At the ML-r²SCAN level, non-crystalline Sr0.43Si0.43La0.14O1.5 (remark: a learned potential made the glass) shows an energy of formation (E_form) of -3.25 eV atom⁻¹.
At the ML-HSE06 level, Ga2Al2Sn3AuSe4 [C2/m] shows an estimated E_gap of 0.00 eV.
At the ML-r²SCAN level, Al and B on each other's sites in Cd3Al7B12 [P31m] (charge: 0) shows a close anti-site pair energy of 2.37 eV.
At the ML-r²SCAN level, the InAs (001)/ZrPt3 interface shows an interfacial energy σ of 1.01 J m⁻².
At the ML-r²SCAN+rVV10 level, non-crystalline Si0.74Ge0.19Ba0.07O1.93 (remark: a learned potential made the glass) shows a material density of 2.80 g/cm^3.
At the ML-r²SCAN level, La6Ni6P16S [C2/c] shows an estimated E_gap of 0.00 eV.
At the ML-r²SCAN level, K3MoH7 [Fmm2] shows an electron effective mass of 1.51 m0.
At the ML-r²SCAN level, YPd6As4 [P-6m2] shows a plasma frequency of 3.31 eV.
According to an ML model of a dielectric-dependent hybrid with spin–orbit coupling, PbSnO3/BiInO3, pseudomorphic on KNbO3(001) (remark: this method failed a lab check) has a valence band offset E_v(PbSnO3) − E_v(BiInO3) of -0.32 eV.
At the ML-r²SCAN+rVV10 level, rubidium lead fluoride [P1] (remark: without LO-TO splitting) shows a highest-frequency Γ mode without LO–TO splitting of 381 cm⁻¹.
At the ML-r²SCAN with HSE06's shift level, amorphous Si76B12Al7Li5 oxide (remark: a learned potential made the glass; this method failed a lab check) shows an estimated Tauc gap energy E_T of 7.66 eV.
According to ML-r²SCAN+rVV10 with HSE06 band edges, P63/mmc Re(10-10) on I4/mcm Ba3SiO5(112) (remark: this method failed a lab check) has an electron injection barrier of 2.82 eV.
At the ML-r²SCAN level, InAl2As3 [Cc] shows a direction-averaged phonon thermal conductivity of the isotopically pure crystal at room temperature from the Boltzmann transport equation with r2SCAN of 20.6 W/mK.
At the ML-r²SCAN level, NaCuScCl5 [C2/c] (T = 300 K) shows an isotopically pure lattice thermal conductivity of 0.79 W/mK.
At the ML-r²SCAN level, Sc9Be7 (40-3) [C2/m] shows a surface energy γ of 1.52 J m⁻².
According to ML-r²SCAN, Sr4Sb2S [Cmce] has a shear elastic modulus of 19.7 GPa.